NbSc4P5 (I4/m, tetragonal)
functional: ML-r2SCAN
phonon-limited resistivity at 300 K: 27.2 μΩ cm

GaTiLa11Sr3O23 (P1, triclinic)
functional: ML-r2SCAN
bulk modulus: 110 GPa

Sn6Ba2O13 (C2/m, monoclinic), migration of the Ba interstitial, ion charge: 2, path: the easiest
functional: ML-HSE06 on a learned potential's paths
migration barrier: 2.08 eV

monolayer SnSe on Au(111)
functional: ML-r2SCAN+rVV10 with HSE06 band edges
remark: this method failed a lab check
electron barrier: 1.02 eV